Machine-learning estimates, not calculations

ML-predicted r²SCAN+rVV10 predicts that cubic PdCu$_{3}$(110) with a cubic TiW(110) [bcc (110)] overlayer has an ideal work of separation (W$_{sep}$) of 4.4 J/m².
ML-predicted r²SCAN+rVV10 gives cubic Ca$_{3}$BiN(110) with a hexagonal TiSe(10$\bar{1}$0) overlayer (remark: this method failed a lab check: work of separation) an ideal work of separation (W$_{sep}$) of 0.7 J/m².
ML-predicted r²SCAN+rVV10 predicts that orthorhombic RuSb$_{2}$(010) with a tetragonal MgF$_{2}$(110) overlayer has an ideal work of separation (W$_{sep}$) of 0.39 J/m².
ML-predicted r²SCAN+rVV10 gives Cmcm ZrSi(001) on Im-3m V(100) an ideal work of separation (W$_{sep}$) of 3.51 J/m².
ML-predicted r²SCAN+rVV10 predicts that rhombohedral SmSI(0001) with a trigonal CaCd$_{2}$Sb$_{2}$(0001) overlayer has an ideal work of separation (W$_{sep}$) of 0.42 J/m².
ML-predicted r²SCAN+rVV10 gives P6/mmm AlB2(0001) on I41md NbP(101) an ideal work of separation (W$_{sep}$) of 3.01 J/m².
ML-predicted r²SCAN+rVV10 gives P63/mmc V2AlC(0001) on Fm-3m LaH2(111) an ideal work of separation (W$_{sep}$) of 2.27 J/m².
ML-predicted r²SCAN+rVV10 predicts that hexagonal Al$_{5}$C$_{3}$N(0001) with a bcc Ta(110) overlayer (remark: this method failed a lab check: work of separation) has an ideal work of separation (W$_{sep}$) of 2.18 J/m².
ML-predicted r²SCAN+rVV10 predicts that Fm-3m Ni(110) on Cmcm YGe3(001) has an ideal work of separation (W$_{sep}$) of 3.45 J/m².
ML-predicted r²SCAN+rVV10 predicts that tetragonal Nb$_{21}$S$_{8}$(100) with a tetragonal InBi(001) overlayer has an ideal work of separation (W$_{sep}$) of 1.68 J/m².
ML-predicted r²SCAN+rVV10 predicts that cubic PbTe(110) with a CrB-type TaB(010) overlayer (remark: this method failed a lab check: work of separation) has an ideal work of separation (W$_{sep}$) of 2.29 J/m².
ML-predicted r²SCAN+rVV10 predicts that monoclinic NiPS$_{3}$(001) with an orthorhombic FeP$_{2}$(001) overlayer has an ideal work of separation (W$_{sep}$) of 0.89 J/m².
ML-predicted r²SCAN+rVV10 gives cubic LaH$_{2}$(110) with an orthorhombic IrSi(010) overlayer an ideal work of separation (W$_{sep}$) of 1.98 J/m².
ML-predicted r²SCAN+rVV10 predicts that cubic Cs$_{2}$GeF$_{6}$(111) with a cubic HfW$_{2}$(111) overlayer (remark: this method failed a lab check: work of separation) has an ideal work of separation (W$_{sep}$) of 0.96 J/m².
ML-predicted r²SCAN+rVV10 gives γ-Sr$_{2}$GeSe$_{4}$(010) with an orthorhombic Sc$_{2}$S$_{3}$(001) overlayer an ideal work of separation (W$_{sep}$) of 0.7 J/m².
ML-predicted r²SCAN+rVV10 gives Fm-3m ZrC(100) on Cmcm CsCuO(100) (remark: this method failed a lab check: work of separation) an ideal work of separation (W$_{sep}$) of 1.09 J/m².
ML-predicted r²SCAN+rVV10 gives cubic ScPtSb(110) with a tetragonal MnF$_{2}$(110) overlayer an ideal work of separation (W$_{sep}$) of 1.05 J/m².
ML-predicted r²SCAN+rVV10 predicts that orthorhombic LaInO$_{3}$(001) with a rhombohedral Ba$_{2}$NF(10$\bar{1}$4) overlayer has an ideal work of separation (W$_{sep}$) of 1.01 J/m².
ML-predicted r²SCAN+rVV10 gives TiO$_{2}$(100) (P4$_{2}$/mnm) with a trigonal BaMg$_{2}$Sb$_{2}$(10$\bar{1}$1) overlayer an ideal work of separation (W$_{sep}$) of 0.72 J/m².
ML-predicted r²SCAN+rVV10 predicts that hexagonal WS$_{2}$(0001) with a monoclinic LaTaO$_{4}$(001) overlayer has an ideal work of separation (W$_{sep}$) of 0.41 J/m².
ML-predicted r²SCAN+rVV10 predicts that I4/mcm W2B(211) on Fm-3m Ar(100) (remark: this method failed a lab check: work of separation) has an ideal work of separation (W$_{sep}$) of 0.18 J/m².
ML-predicted r²SCAN+rVV10 predicts that tetragonal Ni$_{2}$B(101) with a tetragonal Hf$_{2}$Ge(101) overlayer has an ideal work of separation (W$_{sep}$) of 4.07 J/m².
ML-predicted r²SCAN+rVV10 gives Fm-3m LiCl(100) on I-4 ZnGa2Se4(001) an ideal work of separation (W$_{sep}$) of 0.42 J/m².
ML-predicted r²SCAN+rVV10 predicts that hexagonal AlN(11$\bar{2}$0) with an orthorhombic TlF(100) overlayer has an ideal work of separation (W$_{sep}$) of 0.62 J/m².
ML-predicted r²SCAN+rVV10 predicts that I4/mcm CuAl2(211) on C2/m TaTe2(20-1) has an ideal work of separation (W$_{sep}$) of 0.85 J/m².
ML-predicted r²SCAN+rVV10 gives tetragonal Co$_{2}$B(211) with a cubic NiAl(110) overlayer an ideal work of separation (W$_{sep}$) of 4.08 J/m².
ML-predicted r²SCAN+rVV10 predicts that tetragonal TiAl$_{3}$(001) with an orthorhombic NbB(111) overlayer has an ideal work of separation (W$_{sep}$) of 4.22 J/m².
ML-predicted r²SCAN+rVV10 predicts that cubic ScNiSb(110) with a cubic RuAl(100) overlayer (remark: this method failed a lab check: work of separation) has an ideal work of separation (W$_{sep}$) of 3.76 J/m².
ML-predicted r²SCAN+rVV10 predicts that cubic CaTe(100) with a hexagonal BeO(11$\bar{2}$0) overlayer has an ideal work of separation (W$_{sep}$) of 0.39 J/m².
ML-predicted r²SCAN+rVV10 predicts that Pm-3n Mo3Si(100) on C2/m In2Ge2O7(010) (remark: this method failed a lab check: work of separation) has an ideal work of separation (W$_{sep}$) of 2.28 J/m².
ML-predicted r²SCAN+rVV10 predicts that rhombohedral Y$_{6}$WO$_{12}$(10$\bar{1}$1) with a fcc Al(111) overlayer (remark: this method failed a lab check: work of separation) has an ideal work of separation (W$_{sep}$) of 1.59 J/m².
ML-predicted r²SCAN+rVV10 predicts that B2 TiRe(111) with a tetragonal Sn(100) overlayer has an ideal work of separation (W$_{sep}$) of 3.58 J/m².